Machine-learning estimates for known or invented materials (not first-principles results).

We ran ML-r²SCAN with HSE06 band edges on molybdenum on the vanadium site in O8 Sc1 Se2 V1 [P21/c, no. 14] (in the growth limit that most favours this defect) (remark: further charges may be stable) and found that its formation energy (EF = Eg/2) is 0.18 eV. When the Mo(110)/Ti2N(101) (anti-rutile type) interface is calculated with ML-r²SCAN+rVV10 (remark: this method failed a lab check), the ideal work of separation (W_sep) is 3.72 J m-2. We ran ML-hybrid DFT (HSE06) on Gd2OSe2 [C2/m] and found that its high-frequency dielectric constant is 5.95. We ran ML-DFT (r2SCAN) on In1 Pd6 Y1 [P4/mmm, no. 123] and found that its bulk modulus K is 148 GPa. We ran ML-RPBE on the (11-23) B1 Cs3 Se3 surface [R-3c, no. 167] and found that its DFT (RPBE) adsorption energy for H* is 0.91 eV. When the Sn(100)/N-terminated Ti3AlN(111) (antiperovskite type) interface is calculated with ML-r²SCAN+rVV10 (remark: this method failed a lab check), the ideal work of separation (W_sep) is 1.72 J m-2. We ran ML-DFT (r2SCAN) on Na2 Pb2 S6 U1 [C2/m, no. 12] and found that its r2SCAN high-frequency relative permittivity is 6.61. When the KI(100)/BaSnO3(110) interface is calculated with ML-r²SCAN+rVV10 with HSE06 band edges, the band offset VBM(film) − VBM(substrate) is 1.06 eV. When Pd2B(010) on AgAuF4(112) is calculated with ML-r²SCAN+rVV10 with HSE06 band edges (remark: this method failed a lab check), the n-SBH is 0.98 eV. When fluorine on the oxygen site in Ge2 Mg1 O7 Sr2 [P-421m, no. 113] (in the growth limit that most favours this defect) is calculated with ML-r²SCAN with HSE06 band edges (remark: further charges may be stable), the formation energy (EF = Eg/2) is 0.61 eV. When the (301) phosphorus pentasulfide surface [Fdd2, no. 43] is calculated with ML-r²SCAN+rVV10, the specific surface energy is 0.20 J m-2. When La95Ti5 glass (mass density 2.219 g cm⁻³) is calculated with ML-r²SCAN+rVV10 (remark: a learned potential made the glass), the formation energy E_f is 0.13 eV per atom.